ML-r²SCAN+rVV10 predicts that amorphous Si79Al18Co3 oxynitride with 22% N (remark: a learned potential made the glass) has a Young's modulus of 110 GPa.

ML-r²SCAN+rVV10 predicts that amorphous Hf40Al36Si24 oxynitride with 37% N (remark: a learned potential made the glass) has a Young's modulus of 160 GPa.

ML-r²SCAN+rVV10 predicts that glassy Ge12Sb46Te42 (remark: a learned potential made the glass) has a Young's modulus of 25 GPa.

ML-r²SCAN+rVV10 gives glassy As35Ge7Se46Te12 (remark: a learned potential made the glass) a Young's modulus of 16 GPa.

ML-r²SCAN+rVV10 gives amorphous Hf51Sn49 oxide (remark: a learned potential made the glass) a Young's modulus of 138 GPa.

ML-r²SCAN+rVV10 gives glassy La0.87Ti0.13O1.565 (remark: a learned potential made the glass) a Young's modulus of 81 GPa.

ML-r²SCAN+rVV10 gives glassy GaSiOxNy (Ga:Si = 56:44, O:N = 95:5) (remark: a learned potential made the glass) a Young's modulus of 84 GPa.

ML-r²SCAN+rVV10 gives glassy Ge14S17Se57Si12 (remark: a learned potential made the glass) a Young's modulus of 12 GPa.

ML-r²SCAN+rVV10 predicts that glassy Ge42P12Se38Te8 (remark: a learned potential made the glass) has a Young's modulus of 30 GPa.

ML-r²SCAN+rVV10 gives glassy La38N35P27 (mass density 2.415 g cm⁻³) (remark: a learned potential made the glass) a Young's modulus of 81 GPa.

ML-r2SCAN predicts that a-Mo35Si5W60 (remark: a learned potential made the glass; the modulus is about 15% above a fully relaxed glass's) has a Young's modulus of 211 GPa.

ML-r²SCAN+rVV10 gives glassy Si–C–H (21 at.% Si, 37 at.% C and 42 at.% H, mass density 2.104 g cm⁻³) (remark: a learned potential made the glass) a Young's modulus of 134 GPa.

ML-r2SCAN predicts that a-B22Fe62Ta16 (remark: a learned potential made the glass; the modulus is about 15% above a fully relaxed glass's) has a Young's modulus of 182 GPa.

ML-r²SCAN+rVV10 predicts that glassy Hf0.54Zr0.27Ti0.16Ga0.03O1.985 (remark: a learned potential made the glass) has a Young's modulus of 141 GPa.

ML-r2SCAN predicts that amorphous Fe47P30Si23 (remark: a learned potential made the glass; the modulus is about 15% above a fully relaxed glass's) has a Young's modulus of 172 GPa.

ML-r²SCAN+rVV10 predicts that glassy Sn0.74Zn0.15Ge0.07In0.04O1.83 (remark: a learned potential made the glass) has a Young's modulus of 121 GPa.

ML-r²SCAN+rVV10 gives glassy P8S22Si42Te28 (remark: a learned potential made the glass) a Young's modulus of 27 GPa.

ML-r²SCAN+rVV10 predicts that amorphous Sn60Si26Y14 oxide (remark: a learned potential made the glass) has a Young's modulus of 104 GPa.

ML-r²SCAN+rVV10 gives amorphous Ge13Te68S19 (remark: a learned potential made the glass) a Young's modulus of 19 GPa.

ML-r²SCAN+rVV10 gives amorphous Ga71P20Si9 oxide (remark: a learned potential made the glass) a Young's modulus of 80 GPa.

ML-r²SCAN+rVV10 gives glassy Al0.54Si0.24Hf0.13Ta0.09O1.775 (remark: a learned potential made the glass) a Young's modulus of 118 GPa.

ML-r²SCAN+rVV10 gives glassy AlSiLaOxNy (Al:Si:La = 55:30:15, O:N = 84:16) (remark: a learned potential made the glass) a Young's modulus of 120 GPa.

ML-r2SCAN predicts that a-B23Pb77 (remark: a learned potential made the glass; the modulus is about 15% above a fully relaxed glass's) has a Young's modulus of 31 GPa.

ML-r2SCAN gives a-Ca66Mg34 (remark: a learned potential made the glass; the modulus is about 15% above a fully relaxed glass's) a Young's modulus of 20 GPa.